Q: What does an ML model of a dielectric-dependent hybrid+SOC give for the PbHfO3/BaSnO3 heterojunction, pseudomorphic on BiInO3(001) (remark: this method failed a lab check)?
A: The conduction band offset Ec(BaSnO3) − Ec(PbHfO3) is -1.6 eV.

Task: estimate the ML-DFT (r2SCAN) result for the (102) surface of Cs2Ge4O9 [P212121].
Answer: ionization energy 5.1 eV

Task: estimate the ML-r2SCAN+rVV10 result for amorphous Si58Hf42 oxide (remark: a learned potential made the glass).
Answer: density 4.9 g/cm3

Q: What does ML-r2SCAN+rVV10 give for amorphous 59.1SiO2·25.8B2O3·15.1GeO2 (remark: a learned potential made the glass)?
A: The E is 42 GPa.